Machine-learning estimates.

We ran ML-r2SCAN+rVV10 on Bi3Sc2Sr2 in R-3m and found that its predicted Eg is 0.00 eV.
We ran ML-r2SCAN with hybrid band edges on a-Hf0.9Ca0.1O1.9 on 1L WSe2 (remark: a learned potential made the glass; this method failed a lab check) and found that its conduction band discontinuity (barrier for electrons) is 1.84 eV.
We ran ML-r2SCAN on C3NaY in Pmmn and found that its predicted Eg is 0.00 eV.
When FeO7SbY2 in Imma (at 300 K) is calculated with ML-r2SCAN+U, the lattice contribution to thermal conductivity in the isotopically pure limit is 2.74 W/m-K.